Estimated by a model fitted to DFT

surrogate HSE06 predicts that interstitial Sc carrying total charge +1 in zinc-blende ZnTe has a migration energy of 1.22 eV.
ML-r2SCAN predicts that Te hopping via vacancies in In2O3 [Ia-3] (bixbyite, on O's site, paired with a vacancy of O, charge 0) has a migration barrier of 3.12 eV.
ML-r2SCAN predicts that Li on the Si site paired with a Si vacancy in fluorite-type CoSi2 has a hopping barrier for long-range diffusion of 1.62 eV.
ML-estimated HSE06 predicts that Fe_i [+2] in rhombohedral LiTaO3 has a kinetic barrier to long-range diffusion of 1.82 eV.
estimated r2SCAN gives Ge_i carrying total charge 0 in wurtzite BeO an energy barrier for diffusion (excluding formation) of 0.86 eV.
estimated r2SCAN gives migration of interstitial N in HfO2 [Pca21] (polar orthorhombic, charge -3) a long-range migration barrier of 1.32 eV.
surrogate r2SCAN predicts that H interstitial with charge -1 in bulk 2H-WSe2 has a migration enthalpy of 0.87 eV.
ML-r2SCAN predicts that the interstitial Mo atom in charge state +2 in TiO2 (rutile) has a hopping barrier for long-range diffusion of 1.62 eV.
estimated HSE06 gives the interstitial Pd atom in the +2 charge state in ZnS [F-43m] (zinc-blende) a migration barrier of 0.79 eV.
ML-r2SCAN gives Sb_int carrying total charge +5 in LaAlO3 [R-3c] (rhombohedral) a diffusion barrier of 2.82 eV.
ML-r2SCAN predicts that As migration by the interstitial mechanism in WS2 [P63/mmc] (bulk 2H, charge +1) has an energy barrier for diffusion (excluding formation) of 0.78 eV.
surrogate HSE06 gives Mn(i), q = 0 in 4H-SiC a migration barrier of 2.53 eV.
ML-predicted r2SCAN gives interstitially diffusing Nb in the 0 charge state in GaP [F-43m] (zinc-blende) a migration barrier of 1.41 eV.
ML-HSE06 gives the Cl_O–V_O complex with charge +1 in La2O3 (hexagonal) a migration energy of 1.91 eV.
surrogate HSE06 gives Zr_Ga + V_Ga complex in the -2 charge state in GaN [P63mc] (wurtzite) a hopping barrier for long-range diffusion of 2.46 eV.
ML-estimated r2SCAN predicts that vacancy-assisted Cd on Si sites (with V_Si) in fluorite-type NiSi2 has a migration enthalpy of 2.07 eV.
ML-predicted HSE06 predicts that Li on the B site paired with a B vacancy carrying total charge +1 in BAs (zinc-blende) has an activation energy for migration of 3.28 eV.
ML-predicted r2SCAN gives Cd on interstitial sites with charge 0 in Si [Fd-3m] (diamond-cubic) an activation energy for migration of 0.84 eV.
ML-estimated r2SCAN gives Y on interstitial sites in the +3 charge state in SrTiO3 [I4/mcm] (tetragonal) a kinetic barrier to long-range diffusion of 1.86 eV.
ML-estimated r2SCAN predicts that Cu_N + V_N complex in TaN [P-6m2] (WC-type) has a kinetic barrier to long-range diffusion of 4.44 eV.
surrogate r2SCAN predicts that carbon migration by the interstitial mechanism in HfSiO4 [I41/amd] (zircon-type, charge 0) has a migration energy of 1.7 eV.
estimated r2SCAN predicts that Y_Sc–V_Sc pair, q = -3 in Sc2O3 [Ia-3] (bixbyite) has a rate-limiting migration barrier of 2.73 eV.
ML-r2SCAN predicts that interstitial vanadium diffusion in ZnO (zinc monoxide) [No. 186] (wurtzite, +1 charge state) has a migration barrier of 1.03 eV.
ML-predicted HSE06 gives interstitially diffusing Cu with charge -1 in Y2O3 [Ia-3] (bixbyite) a migration barrier of 1.17 eV.